Machine-learning estimates, not calculations

Cmcm Zr3AlN(010) on R-3m CaCN2(11-20) by ML-r2SCAN+rVV10 (remark: this method failed a lab check: work of separation) → interface separation energy 1.31 J m⁻²
cubic LaZn(110) on hexagonal Dy(10$\bar{1}$1) by ML-r2SCAN+rVV10 → interface separation energy 1.95 J m⁻²
Fm-3m Pb(111) on Imm2 Cu2GeTe3(101) by ML-r2SCAN+rVV10 → interface separation energy 0.81 J m⁻²
Fm-3m Th(110) on Pm-3m LaPb3(110) by ML-r2SCAN+rVV10 → interface separation energy 2.43 J m⁻²
hexagonal Mo$_{2}$GaC(0001) on L12 VIr$_{3}$(110) by ML-r2SCAN+rVV10 → interface separation energy 5.96 J m⁻²
P6222 NbGe2(10-10) on Pa-3 PtAs2(110) by ML-r2SCAN+rVV10 (remark: this method failed a lab check: work of separation) → interface separation energy 2.33 J m⁻²
P4/mmm FePt(101) on Pnma PbBr2(100) by ML-r2SCAN+rVV10 (remark: this method failed a lab check: work of separation) → interface separation energy 0.8 J m⁻²
zinc-blende AlSb(110) on cubic CuCl(110) by ML-r2SCAN+rVV10 → interface separation energy 0.53 J m⁻²
tetragonal ZnGa$_{2}$Te$_{4}$(100) on h-YInO$_{3}$(10$\bar{1}$0) by ML-r2SCAN+rVV10 → interface separation energy 0.37 J m⁻²
orthorhombic HfSi$_{2}$(021) on hexagonal LaSeF(0001) by ML-r2SCAN+rVV10 (remark: this method failed a lab check: work of separation) → interface separation energy 0.68 J m⁻²
L12 Ni$_{3}$Si(100) on TiSi$_{2}$(010) [Fddd] by ML-r2SCAN+rVV10 → interface separation energy 4.32 J m⁻²
Fm-3m VH2(111) on Im-3m Na(110) by ML-r2SCAN+rVV10 → interface separation energy 0.89 J m⁻²
rock-salt TbAs(100) on tetragonal Ba$_{2}$ZnN$_{2}$(101) by ML-r2SCAN+rVV10 (remark: this method failed a lab check: work of separation) → interface separation energy 0.78 J m⁻²
1T'-MoTe$_{2}$(001) on tetragonal BaO$_{2}$(110) by ML-r2SCAN+rVV10 (remark: this method failed a lab check: work of separation) → interface separation energy 0.38 J m⁻²
monoclinic Ta$_{2}$Se$_{3}$(10$\bar{1}$) on cubic Rb$_{2}$SnCl$_{6}$(100) by ML-r2SCAN+rVV10 (remark: this method failed a lab check: work of separation) → interface separation energy 0.24 J m⁻²
CsCl-type NdZn(100) on tetragonal MgSiAs$_{2}$(001) by ML-r2SCAN+rVV10 (remark: this method failed a lab check: work of separation) → interface separation energy 2.37 J m⁻²